Machine-learned estimates follow: all values approximate what the named method would give, and none is a calculation or measurement. Some random noise has been added.

For reference, the ML-estimated r2SCAN+rVV10 impurity-modified work of separation for the Cu(111)/rhombohedral MoB2-type MoB2(10-14) boundary decorated with 8.6 atoms of Zr per square nanometre (remark: this method has passed no lab check, and failed one on pairs that react) is 3.72 J/m².
Estimated binding energy (energy released when two neutral defects form a neutral pair) for the first-neighbour pair formed by substitutional O on the Si site and vanadium substituting for Ge in SiGe, ordered as zinc blende (the real alloy is random) (ML-estimated HSE06): 2.3 eV.
Based on ML-estimated HSE06, the pairing energy (isolated neutral defects minus neutral pair, positive if bound) for the Ga monovacancy and one Ca atom in place of a host Ga atom on neighbouring sites in zinc-blende GaSb is estimated at about 1.1 eV.
Entry for SiGe containing substitutional Bi on the Si site and a single Ag atom replacing Ge as nearest neighbours: ML-estimated HSE06 neutral complex binding energy = 1.6 eV.
